Estimated by a model fitted to DFT

Crystal & Functional & Remark & Work of separation [J/m²] \\
\hline
P2/c GdTaO4(001) on Fm-3m CaO(100) & ML-estimated r2SCAN+rVV10 & - & 1.01 \\
Ho(101̄0) grown on Nb(110) & ML-estimated r2SCAN+rVV10 & - & 3.28 \\
Pm-3m SrHg(111) on Im-3m V(111) & ML-estimated r2SCAN+rVV10 & - & 2.32 \\
P6/mmm TiB2(10-11) on Pbcn AlTaO4(001) & ML-estimated r2SCAN+rVV10 & this method failed a lab check: work of separation & 1.63 \\
V(110) grown on hexagonal C(0001) & ML-estimated r2SCAN+rVV10 & - & 1.9 \\
GaSb(110) grown on cubic SrZrO₃(100) & ML-estimated r2SCAN+rVV10 & - & 0.63 \\
C2/c Pd5B2(201) on I4/mmm Sr4As2O(101) & ML-estimated r2SCAN+rVV10 & this method failed a lab check: work of separation & 2.07 \\
tetragonal YSi₂(001) grown on SiTe₂(0001) & ML-estimated r2SCAN+rVV10 & - & 0.59 \\
Pd₂Si(101̄0) grown on ZrSi(001) & ML-estimated r2SCAN+rVV10 & - & 3.19 \\
V₅Si₃(100) grown on TiN(100) & ML-estimated r2SCAN+rVV10 & - & 2.73 \\
Pd₄Se(001) grown on Ni₃Sn₄(100) & ML-estimated r2SCAN+rVV10 & - & 3.62 \\
Bi(0001) on ScB2(10−11) (aluminium diboride structure) & ML-estimated r2SCAN+rVV10 & this method has passed no lab check, and failed one on pairs that react & 1.21 \\
LaPb₃(110) grown on CuInS₂(110) & ML-estimated r2SCAN+rVV10 & this method failed a lab check: work of separation & 1.21 \\
hexagonal Co(101̄1) grown on CuBS₂(110) & ML-estimated r2SCAN+rVV10 & this method failed a lab check: work of separation & 1.97 \\
PtIn₂(111) grown on KNdTe₂(0001) & ML-estimated r2SCAN+rVV10 & this method failed a lab check: work of separation & 0.44 \\
SrS₂(112) grown on BAs(110) & ML-estimated r2SCAN+rVV10 & - & 0.81 \\